Estimates, from a fitted model

For each compound: ML-estimated indentation hardness [HV]; ML-estimated melting point [K]
potassium barium chromium fluoride KBa₂Cr₂F₁₁ | 320 1240
neodymium silver germanide NdAgGe | 342 1631
tantalum gallium tin carbide Ta₂Ga₀.₈Sn₀.₂C | 497 2220
Ga-Mn-Sm compound Ga₂Mn₂Sm | 430 1404
Ta3Si10W6 | 1157 2366
zinc silicide Zn₅Si | 374 656
Si₈Rh₁₁ | 942 1728
Hf₂SbN₂ | 795 2056
praseodymium scandium silicide PrSc₂Si₂ | 605 2016
PbO0.1S0.9 | 76 1246
Bi₂.₉₂Pb₀.₀₁₈Li₀.₀₀₂Te₁.₀₁Se₁.₇₃S₀.₃₂ | 95 873
Y₅SiB₂ | 524 1608
Si₄MoH₂ | 726 1140
Ge2SCr | 274 1088
Rb₇PS₆ | 87 927
Ca₆OS₅ | 317 2413
Co₅SiP₂ | 1028 1512
potassium dysprosium oxide KDyO₂ | 404 2223
V-Ga compound V₅Ga | 614 1655
hafnium niobium boride Hf₀.₃₆Nb₀.₆₄B₂ | 2234 3401
terbium barium germanide Tb₁.₂₂Ba₃.₇₈Ge₄ | 266 1412
rubidium carbide RbC | 114 869
Mn-Al-Ag compound MnAlAg₂ | 212 1219
Pm2Se3 | 282 1986